Predictions of a model fitted to DFT.

| Formula | Method | Remark | Dens. [g/cm3] |
|---|---|---|---|
| amorphous ZnO–GeO2 (83 mol% ZnO, 17 mol% GeO2) | ML-r2SCAN+rVV10 | a learned potential made the glass | 5.30 |